trigonal Ta2Zn4O9 (P-3c1), zinc-site gold (Au_Zn) by an ML model of the study of a defect (r2SCAN, against HSE06's band edges, with one trapped carrier's self-interaction removed) (remark: further charges may be stable) → energy of formation of the defect with the Fermi energy at the gap centre, in the growth limit that favours it 1.67 eV